1. rubidium cobalt manganese oxide (RbCoMnO4) (P2_1/m, No. 11): ML-DFT-r2SCAN log-log slope of magnetic moment versus volume 0.24